Learned estimates of DFT results for known or invented materials (not calculations)

We ran ML-r2SCAN meta-GGA on the (0001) surface plane of Zr3PtAl5 (P-3m1) and found that its E_surf is 1.87 J/m². When the (001) surface plane of PoTeSe (P212121) is calculated with ML-r²SCAN+rVV10, the E_surf is 0.22 J/m². We ran ML-r2SCAN meta-GGA on the (22-1) surface plane of ZnP2H2Pt3O13 (C2/c) and found that its E_surf is 1.07 J/m². When the (110) surface plane of HfSn7O16 (Immm) is calculated with ML-r2SCAN meta-GGA, the E_surf is 1.38 J/m². When the (201) surface plane of Sr2Gd5O9 (P4/mmm) is calculated with ML-r2SCAN meta-GGA, the E_surf is 0.85 J/m². We ran ML-r2SCAN meta-GGA on the (102) surface of AlGaBP3N8 (I-42d) and found that its E_surf is 2.01 J/m². We ran ML-DFT-LDA on the (100) surface of Y6PN2S3 (C2/m) and found that its E_surf is 0.95 J/m². When the (11-2) surface plane of Ga7AlAs8 (C2) is calculated with ML-r²SCAN+rVV10, the E_surf is 0.87 J/m².